Estimated by a model fitted to DFT

[estimated r²SCAN+rVV10] hexagonal Pt2Si3(10-10)/cubic SrO(100) (remark: this method failed a lab check: work of separation): ideal work of separation = 1.2 J m⁻²
[estimated r²SCAN+rVV10] cubic ErSb(100)/cubic TiN(100): ideal work of separation = 1.2 J m⁻²
[estimated r²SCAN+rVV10] W(110) coating on LiTaO3(11−20) (remark: this method failed a lab check: a work of adhesion's change between two substrates): ideal work of separation = 2.1 J m⁻²
[estimated r²SCAN+rVV10] P-3m1 PdTe2(0001) on P63/mcm Zr5Al3C(0001): ideal work of separation = 2.5 J m⁻²
[estimated r²SCAN+rVV10] rhombohedral RbDyO2(10-11)/cubic CaO(100): ideal work of separation = 0.5 J m⁻²
[estimated r²SCAN+rVV10] hexagonal WN(0001)/cubic BaF2(111) (remark: this method failed a lab check: work of separation): ideal work of separation = 0.9 J m⁻²
[estimated r²SCAN+rVV10] R-3m GaGeTe(0001) on Fm-3m SnF3(111): ideal work of separation = 0.2 J m⁻²
[estimated r²SCAN+rVV10] tetragonal ZrO2(001)/orthorhombic LiC(011): ideal work of separation = 0.8 J m⁻²